Estimates for ideal, clean interfaces

{"compound": "P-6m2 MoP(10-10) on Pnma BaCeO3(010)", "method": "ML-estimated r2SCAN+rVV10", "remark": "this method failed a lab check: work of separation", "ideal work of separation (W_sep) [J m⁻²]": 1.63}